All values below are estimates from a machine-learned model of what the named method would give, not calculations or measurements. Some random noise has been added.

Next is a single Au interstitial at the boundary between Si(110) and a film of NiGe (remark: an idealized interface), where ML-r²SCAN puts the segregation energy per atom (most stable interface position minus a position inside the semiconductor) at -2.6 eV.
In this work, the interface segregation energy for one B atom in an interstitial position in the interfacial region of VN (rock salt)/Si(110) (remark: an idealized interface) at the ML-r²SCAN level is about -3.5 eV.
With ML-r²SCAN, the minimum segregation energy (interface minus semiconductor interior, at the most favourable site) for substitutional Se sitting between the VGe2 (CrSi2 type) film and the Si(110) surface (remark: an idealized interface) is -2.7 eV.
ML-r²SCAN | Al at an interstitial site at the interface of Pt5Ga3 on Si(100) (remark: an idealized interface) | interface segregation energy | -2.3 eV
Q: What is the ML-r²SCAN segregation energy (dopant energy at the best interface site minus that inside the semiconductor) for N substituting for Si at an interface site in the IrSn/Si(100) stack (remark: an idealized interface)? A: about -1.8 eV.
For a single C interstitial at the interface that SiGe(110) forms with SrSi (remark: an idealized interface), the ML-r²SCAN interface segregation energy (lowest-energy interface site minus semiconductor bulk site) is about -2.2 eV.
ML-r²SCAN segregation energy (negative when the best interface site is more stable than a site inside the semiconductor) for one Sb atom in place of a host Si atom located at the Si(110)/PdSn3 (relaxed from COD 1536193) boundary (remark: an idealized interface): -1.2 eV.
Modelling Pt at an interstitial site sitting between the a-TiZrO4 film and the Ge(100) surface (remark: an idealized interface; a learned potential made the glass) with ML-r²SCAN, one finds that the minimum segregation energy (interface minus semiconductor interior, at the most favourable site) is -1.65 eV.
Checked the ML-r²SCAN segregation energy (minimum dopant energy over interface sites minus its energy within the semiconductor) for interstitial Hf located at the Ge(100)/Ni2Ge boundary (remark: an idealized interface) and got about -3.3 eV.
For the dopant segregation energy (positive if the dopant prefers the semiconductor interior to every interface site) for interstitial Sc at the interface of Si(100) with an overlayer of Pt3Pb (relaxed from COD 1523554) (remark: an idealized interface), the ML-r²SCAN value is -2.73 eV.
Property: interfacial segregation energy (energy at the preferred interface site, taking the semiconductor interior as zero); system: a single Al interstitial at the interface that Si(100) forms with Au (fcc) (remark: an idealized interface); ML-r²SCAN value: -3.1 eV.
For the NbGe2/SiGe(110) heterointerface hosting the H_i defect (remark: an idealized interface), we find the ML-r²SCAN segregation energy (minimum dopant energy over interface sites minus its energy within the semiconductor) to be -1.5 eV.
ML-r²SCAN predicts the interface segregation energy (referenced to the dopant inside the semiconductor, negative if the best interface site attracts it) for one C atom in place of a host Si atom at the junction of PtIn2 and Si(111) (remark: an idealized interface) to be -1.1 eV.
Applied to the C interstitial at the interface of Si(110) with an overlayer of NiP (remark: an idealized interface), ML-r²SCAN gives the dopant segregation energy (positive if the dopant prefers the semiconductor interior to every interface site) as -1.8 eV.
Density functional theory with ML-r²SCAN puts the minimum segregation energy (interface minus semiconductor interior, at the most favourable site) for the TaRh3/Si(100) heterointerface hosting substitutional P (remark: an idealized interface) at -1.03 eV.
With exchange and correlation described by ML-r²SCAN, the segregation energy (negative when the best interface site is more stable than a site inside the semiconductor) for P on a host lattice site at the plane of contact between PdCu (relaxed from COD 9008813) and Ge(100) (remark: an idealized interface) is about -1.4 eV.
